orthorhombic PdGe (111) on top of scheelite CaWO$_4$ (001) / ML-r²SCAN+rVV10 (remark: this method failed a lab check) / work of separation: 0.49 J/m²